ML estimates for possibly hypothetical materials:

YBiCoS5 [P-1] by ML-r2SCAN+rVV10 => formation enthalpy -0.9 eV/atom
Ba2ZnO3(001) covered by BaMg2Bi2(0001), coincidence cell 3 by ML-r2SCAN+rVV10 with HSE06 band edges => valence band offset of BaMg2Bi2 with respect to Ba2ZnO3 3.4 eV
YNiRu2Nb [P4/mmm] by ML-DFT (r2SCAN) => predicted E_gap 0.0 eV
dichromium nitride (Cr2N) [I4/mcm], V_Cr^{0}, Cr-rich growth conditions by ML-DFT (r2SCAN) => E_f 1.0 eV
two-layer VRuI4 slab by ML-r2SCAN+rVV10 (remark: this method failed a lab check) => ideal work of separation 0.24 J/m²
Cu3VSe4(110) covered by Mg3P2(110) by ML-r2SCAN+rVV10 with HSE06 band edges => valence band offset of Mg3P2 with respect to Cu3VSe4 -0.2 eV
Al0.875Ga0.125P0.125Sb0.875/Zn0.0625Mg0.9375Se0.5Te0.5 on ZnTe(001) by ML-HSE06 + SOC (remark: this method failed a lab check) => conduction band offset of Zn0.0625Mg0.9375Se0.5Te0.5 with respect to Al0.875Ga0.125P0.125Sb0.875 0.0 eV
Na3Al3Ag4Te7Se2 [P-31m], V_Te^{0}, Te-rich growth conditions by ML-r2SCAN+rVV10 => E_f 1.0 eV
Be2NbCu3H2Se5 [C2] by ML-r2SCAN+rVV10 => formation enthalpy -0.5 eV/atom
Rh2P(100)/PrMg2(111), coincidence cell 3 by ML-r2SCAN+rVV10 (remark: this method failed a lab check) => work of separation W_sep 4.0 J/m²
SrYSc(011) surface [Cmcm] by ML-RPBE => energy of hydrogen adsorption with the revised Perdew–Burke–Ernzerhof (RPBE) functional -0.8 eV
amorphous Ta0.14B0.79Te0.07 by ML-DFT (r2SCAN) (remark: a learned potential made the glass; the modulus is about 15% above a fully relaxed glass's) => elastic modulus (E) 195 GPa
germanium ditelluride (GeTe2) [Fdd2], T = 300 K by ML-r2SCAN+rVV10 => isotopically pure lattice thermal conductivity 0.3 W/mK
LuCuSe2(11-20) surface [P3m1], from the bulk band edges by ML-DFT (r2SCAN) => ionization potential (IP) 4.7 eV
graphite/monolayer phosphorene by ML-r2SCAN+rVV10 => rigid work of separation 0.3 J/m²
amorphous As53Ta47 oxide by ML-DFT (r2SCAN) (remark: a learned potential made the glass) => formation energy E_f -2.4 eV/atom